{"compound": "cubic Cd2 O7 V2", "space_group": "Fd3̄m", "method": "ML-HSE06", "static dielectric constant": 204}